Output of a DFT surrogate for real and hypothetical materials (not simulated directly)

We ran ML-r2SCAN, quasi-harmonic to first order on Y₃VBr₂O₁₂ [P1] and found that its mean linear thermal expansion at 300 K by r2SCAN is 10 10⁻⁶/K. When bilayer BiTe2O5(OH) is calculated with ML-r2SCAN+rVV10 (remark: this method failed a lab check), the work of separation is 0.41 J/m². We ran ML-HSE06 on amorphous Si52Al43Ti5 oxide (remark: a learned potential made the glass) and found that its predicted gap with tail states is 4.7 eV. When Ba₆Te₃Se₂O [C2/m] is calculated with ML-HSE06, the predicted band gap is 2.4 eV. When the Al(111)/HfN(001) interface is calculated with ML-r2SCAN+rVV10 (remark: this method failed a lab check), the work of separation is 2.0 J/m². When LiLa₂Mg₄H₁₅ [P-3] is calculated with ML-HSE06, the predicted band gap is 3.2 eV. We ran ML-r2SCAN+rVV10 on Na₂TlPSe₄ [I-42m] and found that its predicted band gap is 1.6 eV. We ran ML-r2SCAN+rVV10 on monolayer α-In2Se3 (tetrahedral In down) on HfSiS and found that its unrelaxed work of separation is 0.3 J/m². We ran ML-r2SCAN on the (001) surface of Mg2BN2Cl [C2/c] and found that its ionization energy is 5.8 eV. We ran ML-r2SCAN with HSE06 band edges on TaB on a ZnSe(001) substrate (remark: this method failed a lab check) and found that its electron barrier is 1.2 eV. When LaCu₅Si₄IrRu [P-3m1] is calculated with ML-r2SCAN, quasi-harmonic to first order, the mean linear thermal expansion at 300 K by r2SCAN is 11 10⁻⁶/K. We ran ML-r2SCAN+rVV10 on TaGa₂RhAu₄Se₅ [C2/m] and found that its plasma frequency is 1.5 eV. We ran ML-r2SCAN+rVV10 on (Au₄N₄S₄Cl₂)(PF₆) [C2/c] and found that its hole mass is 3.1 m_e. When BL LuOBr is calculated with ML-r2SCAN+rVV10 (remark: this method failed a lab check), the work of separation is 0.27 J/m². We ran ML-r2SCAN+rVV10 on Cd(0001) on YPO4(100) (zircon structure) (remark: this method failed a lab check) and found that its work of separation is 0.5 J/m². When Zn₅BN₃ [P3m1] is calculated with ML-PBEsol, the shear modulus is 43 GPa. When Li₂InP [P-42m] is calculated with ML-r2SCAN, the shear modulus is 31 GPa. When amorphous silicon-arsenic-tellurium-selenium (28 at.% Si, 4 at.% As, 29 at.% Te and 39 at.% Se) is calculated with ML-r2SCAN+D3 (remark: a learned potential made the glass), the formation energy is -0.2 eV/atom. When Pb₃YZnNb₃O₁₃ [Cc] is calculated with ML-HSE06, the predicted band gap is 3.5 eV. We ran ML-r2SCAN+rVV10 with HSE06 band edges on monoclinic MoO₂(10-1) on orthorhombic CaSnO₃(010) (remark: this method failed a lab check) and found that its electron barrier is 1.1 eV. When the (01-12) surface plane of Sr₄RuO₆ [R-3c] is calculated with ML-r2SCAN, the surface energy is 1.1 J/m2. We ran ML-r2SCAN+rVV10 on Al(111) on Mo2C(111) (ζ-Fe2N structure) (remark: this method failed a lab check) and found that its work of separation is 3.2 J/m². We ran ML-r2SCAN on the (100) surface plane of SrCaZr₂O₆ [Pmc2₁] (from the bulk band edges) and found that its ionization energy is 5.5 eV. When the (001) surface plane of CePdIn₄ [Cmcm] is calculated with ML-r2SCAN, the work function is 3.9 eV. When Ag₃SSe [R32] is calculated with ML-HSE06, the predicted band gap is 0.0 eV. When Tb3Al4InTc4 [Ibca] is calculated with ML-r2SCAN, the shear modulus is 51 GPa. When SrGe₂Ir₂₅O₆ [Pm-3m] is calculated with ML-LDA, the shear modulus is 136 GPa. When a film of rhombohedral Sb(0001) on CsCl-type YAg(100) is calculated with ML-r2SCAN+rVV10 (remark: this method failed a lab check), the work of separation is 2.3 J/m². When amorphous Sc57Si27Ta16 oxide is calculated with ML-HSE06 (remark: a learned potential made the glass), the predicted gap with tail states is 5.2 eV. We ran ML-r2SCAN on Sr₃La₆Mn₂Pd₃ [I4/mmm] and found that its bulk modulus is 30 GPa. We ran ML-r2SCAN on LaVAl₂ [Pmma] and found that its formation energy is -0.3 eV/atom. We ran ML-r2SCAN on the (101) surface plane of Rb₃Ga₅As₁₄ [Pm] (from the bulk band edges) and found that its ionization energy is 3.9 eV.